| compound | symmetry | system | theory | remark | result |
|---|---|---|---|---|---|
| Cr4Fe3Co3Ge6N14 | I-4m2 | - | ML-r2SCAN | - | volume per atom 10.4 A^3/atom |
| monoclinic Sn10La2Sr3 | P2/m | - | ML-r2SCAN | - | longitudinal wave speed cL 3.50 km/s |
| tetragonal IrNi4Sr2Ge3 | P4/mbm | - | ML-r2SCAN | - | density of states at the Fermi energy 0.70 per eV per atom |
| tetragonal NpTl2O4 | I4/mmm | - | ML-r2SCAN | - | largest local moment 0.95 μ_B |
| RbVMoO6 | Cc | - | ML-r2SCAN | - | cohesive energy Ec 5.50 eV/atom |
| rhombohedral PuTl2KBr6 | R3 | - | ML-r²SCAN+U shifted to the HSE06 gap | - | ordinary-ray index of refraction at a wavelength of 589 nm 1.82 |
| CaF2 | Pnma | F vacancy, in the growth that favours it most | ML-r²SCAN with HSE06 band edges | further charges may be stable | defect formation energy at the valence band maximum (q = 0) 1.06 eV |
| tetragonal AlGaCaS4 | P4/nbm | - | ML-r²SCAN+rVV10 | - | zero-point energy 44.3 meV per atom |
| triclinic W4LuGd3Sr8O24 | P-1 | - | ML-r²SCAN+U | - | electron density-of-states effective mass 1.66 m_e |
| trigonal silicon(IV) oxide (SiO2) | P3121 | (10-12) facet | ML-r2SCAN | - | energy of filled surface states above the top of the valence band 2.01 eV |
| orthorhombic UK2OSe3 | Immm | - | ML-r²SCAN+rVV10 | - | predicted smallest direct gap including spin–orbit coupling (SOC) 0.43 eV |
| orthorhombic SnB2C2 | Pnnm | - | ML-r2SCAN | - | electron–LO-phonon coupling constant αe 0.54 |
| tetragonal zinc silicon diphosphide (ZnSiP2) | I-42d | C_P, in the growth limit that most favours this defect | ML-r²SCAN with HSE06 band edges | further charges may be stable | defect formation energy at the valence band maximum (q = -1) 2.54 eV |
| LaErO3 | P3m1 | - | ML-r2SCAN | - | hole DOS effective mass 3.77 m_e |
| Ba2IrGa | R3m | - | ML-r²SCAN+rVV10 | - | largest local moment 0.052 μ_B |
| amorphous Ti50Ge33Cu17 oxide | - | - | ML-r²SCAN+rVV10 | a learned potential made the glass | cation coordination number (mean) 4.94 |
| monoclinic CrMgLu2O6 | P21/c | temperature: 300 K | ML-r²SCAN+U | - | phonon frequency below which 50% of the heat is carried 56.6 cm-1 |
| tetragonal Y3Zn5Ba2 | P-4m2 | - | ML-r2SCAN | - | density of states at the Fermi energy 0.73 per eV per atom |
| Mo5Se5S3O2 | P-3m1 | Se vacancy | ML-DD-RSH-CAM | further charges may be stable | (0/−) defect level below the bottom of the conduction band 0.34 eV |
| Ti3Ru2Pt | R-3m | - | ML-r2SCAN | - | ΘD 376 K |
| orthorhombic Mn3Mo4AsPdN3 | Cmcm | - | ML-r2SCAN | - | spectral reflectance R(λ) at 650 nm 56.7 % |
| Gd2Co2Si | Immm | - | ML-r2SCAN | - | E(lowest non-FM order) − E(FM) -9 meV per magnetic atom |
| Au2InGa2 | P-3m1 | - | ML-r2SCAN | - | ΘD 154 K |
| orthorhombic Bi7HgCs12ClO17 | Pnma | - | ML-r²SCAN+rVV10 shifted to the HSE06 gap | - | static electronic birefringence 0.030 |
| triclinic IrTeS2 | P1 | - | ML-r2SCAN | - | elastic constant C66 32.6 GPa |
| TiZr3Bi2P2 | P3m1 | - | ML-r2SCAN | - | cohesive energy per atom with spin-orbit coupling (SOC) 5.05 eV/atom |
| RaNi3V2O8(OH)2 | R-3m | - | ML-r²SCAN+U | - | elastic constant C12 68 GPa |
| monoclinic Fe2Ta9ScO24 | P21/c | - | ML-r2SCAN | - | Debye temperature from the mean lattice vibrational frequency 693 K |
| Ca2MgSbAs | Cmc21 | - | ML-r²SCAN+rVV10 and r²SCAN | - | largest shear piezoelectric strain coefficient 12.1 pC/N |
| K6CaS4 | P63mc | at 300 K | ML-r²SCAN+rVV10 | - | 4ph percentage of the scattering rate of heat-carrying modes 7.9 |
| YbBiO3 | R-3c | - | ML-HSE06 | - | normal-incidence reflectance below the band gap 0.142 |
| monoclinic Sn7Cu2Yb6 | C2/m | - | ML-r2SCAN | - | E 82 GPa |